Estimates, from a fitted model

Columns: ML-estimated elastic constant C12 [gigapascals]; ML-estimated formation enthalpy [eV per atom]
I-4 SbInSe<sub>4</sub> = 10.5 -0.34
TaNbOs = 178 -0.32
V<sub>0.91</sub>Cr<sub>0.09</sub> = 124 -0.02
Be<sub>2</sub>Ge<sub>0.9</sub>Si<sub>0.1</sub>O<sub>4</sub> = 136 -2.70
MnAlSc<sub>2</sub> = 54 -0.37
SnLi<sub>3</sub> = 19.0 -0.40
CGa0.04Sn0.96 = 93 0.44
Mg<sub>2</sub>SiC<sub>2</sub> = 78 -0.11
ScNi<sub>2</sub>GeO<sub>2</sub> = 114 -1.71
Ho<sub>2</sub>Ba<sub>3</sub>Nb<sub>2</sub>As<sub>2</sub>O<sub>16</sub> = 51 -2.96
Al<sub>0.1</sub>Co<sub>0.9</sub>Si = 120 -0.47
Ti0.14Ce0.86 = 15.8 -0.07
Pt0.92V0.08 = 210 -0.08
CsI<sub>4</sub> = 5.9 -0.75
KCl<sub>0.7</sub>Br<sub>0.3</sub> = 7.2 -2.20
Ga<sub>3</sub>As<sub>2</sub>P = 51 -0.46
F-43m B<sub>5</sub>Ir = 136 -0.19
MnPt2Sn = 145 -0.58
GaCu = 76 -0.13
P-6m2 Mo0.05W0.95C1.007 = 250 -0.22
Sr2CeSn2 = 23.9 -0.73
Sr2.99Mg0.01Fe1.96Al0.04Si3O12 = 79 -2.98
Ti<sub>2</sub>Ho<sub>2</sub>MnS<sub>8</sub> = 42.0 -1.75
KSbRu<sub>3</sub>O<sub>9</sub> = 106 -1.38